Calculated results with some random noise added

[approximate HSE06] 4H-SiC [P63mc], Mg on the Si site beside B in place of one C atom (remark: B_C–Mg_Si can rearrange into a lower defect): E_B (neutral) = 1.29 eV
[approximate HSE06] α-Al2O3, substitutional germanium on the aluminum sublattice next to nitrogen substituting for oxygen: binding energy of the +1 complex = -0.11 eV
[approximate HSE06] monoclinic HfO2, yttrium on the hafnium site beside tungsten replacing a hafnium atom: binding energy (positive if they attract) (W_Hf(-1) + Y_Hf(-1) → W_Hf–Y_Hf(-2)) = 0.27 eV
[approximate HSE06] monoclinic ZrO2, fluorine replacing an oxygen atom beside calcium in place of one zirconium atom (remark: the host may rearrange around Ca_Zr(0)): neutral binding energy = 4.49 eV
[approximate HSE06] wurtzite AlN, V_N defect in the first coordination shell of substitutional Si on the Al site: binding energy when E_F lies at mid-gap = -0.59 eV
[approximate HSE06] β-Ga2O3, oxygen vacancy beside sulfur at an oxygen site (remark: S_O–v_O(+6) may not be converged; the host may rearrange around S_O–v_O(+6); S_O(+4) may not be converged; the host may rearrange around S_O(+4)): binding energy (attraction positive) for S_O(+4) + v_O(+2) → S_O–v_O(+6) = -1.7 eV
[approximate HSE06] Hf0.5Zr0.5O2 in hafnia's polar orthorhombic form, with Hf and Zr in alternate (001) planes, W occupying one Hf site paired with one Y atom in place of a host Zr atom at nearest-neighbour distance: binding energy (positive if they attract) (between neutral defects) = 2.79 eV
[approximate HSE06] bixbyite Y2O3, one H atom in an interstitial position adjacent to Ca substituting for Y: pair binding energy at total charge +1 = 0.06 eV
[approximate HSE06] c-Si, Ge at a site normally held by Si and a single N interstitial on neighbouring sites: binding energy at E_F = the conduction band's bottom = 0.14 eV
[approximate HSE06] InGaZnO4 [P2/m], N on O's site next to W on In's site, an ordered alloy (remark: N_O–W_In(+5) is lower with its parts further apart; the host may rearrange around N_O–W_In(+5); N_O–W_In(+5) may not be converged; the host may rearrange around N_O(+2); W_In(+3) may not be converged): pair binding energy at total charge +5 = -0.33 eV
[approximate HSE06] bulk hexagonal BN, nearest-neighbour pair of Be substituting for B and a single Be atom replacing B: binding energy of the pair in charge state +1 = 1.12 eV
[approximate HSE06] zinc-blende InP, Zn on the In sublattice as a nearest neighbour of C on the P sublattice (remark: C_P–Zn_In(+2) can rearrange into a lower defect; the host may rearrange around C_P–Zn_In(+2)): binding energy (positive if they attract) (C_P(-1) + Zn_In(-1) + 4 h⁺ → C_P–Zn_In(+2)) = 0.64 eV
[approximate HSE06] rock-salt MgO, vacant Mg site paired with the Mg vacancy (remark: v_Mg–v_Mg(-4) may not be converged): binding energy at E_F = mid-gap = -1.89 eV
[approximate HSE06] B4 ZnO, H interstitial next to substitutional Li on the Zn site (remark: Li_Zn probably holds its hole too weakly here): binding energy associated with Li_Zn(-1) + H_i(+1) → Li_Zn–H_i(0) = 1.03 eV
[approximate HSE06] C [Fd-3m], Sn_C-H_i complex: binding energy (attraction positive) for Sn_C(0) + H_i(+1) → Sn_C–H_i(+1) = 1.02 eV
[approximate HSE06] bulk 2H-WSe2, Mo_W-H_i pair: binding energy (positive if they attract) (between neutral defects) = 0.31 eV